Neural-network predictions for materials that may not exist (not simulated directly):

We ran ML-r²SCAN+rVV10 on Sc(0001) on top of ScPO4(100) (remark: this method failed a lab check) and found that its work of adhesion (capped at twice the metal surface energy) is 1.5 J/m2. We ran ML-r²SCAN+rVV10 on Sr(001) on top of Mo-ended MoB2(0001) (remark: this method failed a lab check) and found that its work of adhesion (capped at twice the metal surface energy) is 0.8 J/m2. When Au(111) on top of KMgF3(110) is calculated with ML-r²SCAN+rVV10 (remark: this method failed a lab check), the work of adhesion (capped at twice the metal surface energy) is 0.42 J/m2. We ran ML-r²SCAN+rVV10 on W(110) on top of Ta-ended ε-TaN-structured TaN(0001) (remark: this method failed a lab check) and found that its work of adhesion (capped at twice the metal surface energy) is 6 J/m2. We ran ML-r²SCAN+rVV10 on Pt(111) on top of MoN-ended MoN(11−20) (remark: this method failed a lab check) and found that its work of adhesion (capped at twice the metal surface energy) is 3.8 J/m2. When Ru(0001) on top of TeO2(100) is calculated with ML-r²SCAN+rVV10 (remark: this method failed a lab check), the work of adhesion (capped at twice the metal surface energy) is 1.3 J/m2. We ran ML-r²SCAN+rVV10 on Mo(110) on top of Ni2B(101) (remark: this method failed a lab check) and found that its work of adhesion (capped at twice the metal surface energy) is 5 J/m2. We ran ML-r²SCAN+rVV10 on Y(0001) on top of TaSi2(0001) (remark: this method failed a lab check) and found that its work of adhesion (capped at twice the metal surface energy) is 2.4 J/m2. When Mg(0001) on top of Ca-ended CaZrO3(010) is calculated with ML-r²SCAN+rVV10 (remark: this method failed a lab check), the work of adhesion (capped at twice the metal surface energy) is 0.8 J/m2. We ran ML-r²SCAN+rVV10 on NiAl(110) on top of Mo2N(001) (remark: this method failed a lab check) and found that its work of adhesion (capped at twice the metal surface energy) is 3.1 J/m2. When Ir(001) on top of WC-ended W2C(110) is calculated with ML-r²SCAN+rVV10 (remark: this method failed a lab check), the work of adhesion (capped at twice the metal surface energy) is 5 J/m2. When Rh(001) on top of MgAl2O4(001) is calculated with ML-r²SCAN+rVV10 (remark: this method failed a lab check), the work of adhesion (capped at twice the metal surface energy) is 1.1 J/m2. We ran ML-r²SCAN+rVV10 on Sn(100) on top of LaAlO3(11−20) (remark: this method failed a lab check) and found that its work of adhesion (capped at twice the metal surface energy) is 0.8 J/m2. When Ga(010) on top of SnO(001) is calculated with ML-r²SCAN+rVV10 (remark: this method failed a lab check), the work of adhesion (capped at twice the metal surface energy) is 0.8 J/m2. When CuAu(101) on top of PtSi(210) is calculated with ML-r²SCAN+rVV10 (remark: this method failed a lab check), the work of adhesion (capped at twice the metal surface energy) is 2.4 J/m2. We ran ML-r²SCAN+rVV10 on Ga(010) on top of Nb2C(01−11) (remark: this method failed a lab check) and found that its work of adhesion (capped at twice the metal surface energy) is 2.6 J/m2.